ML estimates for possibly hypothetical materials (not calculations).

triclinic CuRbTe$_{3}$ (space group No. 2) (at T = 300 K) was studied in ML-r²SCAN+rVV10, where its thermal-conductivity-weighted median phonon lifetime equals 6.6 ps.
tetragonal BaLa$_{2}$O$_{7}$Sc$_{2}$ (space group No. 136) (at T = 300 K) was studied in ML-r²SCAN, where its thermal-conductivity-weighted median phonon lifetime equals 12.7 ps.
Ca3ScBiO6 (space group P21/c) (at 300 K) was studied in ML-r²SCAN, where its thermal-conductivity-weighted median phonon lifetime equals 4.7 ps.
Within ML-r²SCAN, orthorhombic GeO$_{4}$Ti (space group No. 65) (at T = 300 K) is found to have a thermal-conductivity-weighted median phonon lifetime of 5.2 ps.
Within ML-r²SCAN, CdCaSi2P4 (space group I-4) (at 300 K) is found to have a thermal-conductivity-weighted median phonon lifetime of 16.1 ps.
rhombohedral Al$_{2}$CaCo$_{2}$O$_{7}$ (space group No. 167) (at T = 300 K) was studied in ML-r²SCAN, where its thermal-conductivity-weighted median phonon lifetime equals 9.9 ps.
Within ML-r²SCAN, monoclinic BaO$_{7}$Si$_{2}$Zr (space group No. 14) (at T = 300 K) is found to have a thermal-conductivity-weighted median phonon lifetime of 11.6 ps.
monoclinic As$_{2}$O$_{7}$V (space group No. 4) (at T = 300 K) was studied in ML-r²SCAN+U, where its thermal-conductivity-weighted median phonon lifetime equals 6.3 ps.